Machine-learning estimates for real and hypothetical materials

Formula  Functional  Remark  Hole barrier from the first layer into the second [eV]
MgS0.1875Se0.8125/In0.75Ga0.25As0.5625P0.4375 on InP(001)  ML-HSE06 + SOC  this method failed a lab check  -1.7